| crystal | symmetry | system | functional | remark | trap level Et − Ev (0/-) [eV] |
|---|---|---|---|---|---|
| orthorhombic MgLa2O5 | Cmcm, No. 63 | La-site vacancy | ML-r2SCAN with HSE06 band edges | further charges may be stable | 1.2 |